Estimated by a model fitted to DFT

{"compound": "Pm-3m TiIr3(110) on I4/mcm Zr2Ni(110)", "method": "ML-r²SCAN+rVV10", "ideal work of separation [J m-2]": 5.75}
{"compound": "Rh(100)/LaZn5(11-21) interface", "method": "ML-r²SCAN+rVV10", "ideal work of separation [J m-2]": 4.21}
{"compound": "KLaS2(10-14)/WSe2(0001) interface", "method": "ML-r²SCAN+rVV10", "ideal work of separation [J m-2]": 0.35}
{"compound": "CuAl2(211)/Sb(0001) interface", "method": "ML-r²SCAN+rVV10", "ideal work of separation [J m-2]": 0.88}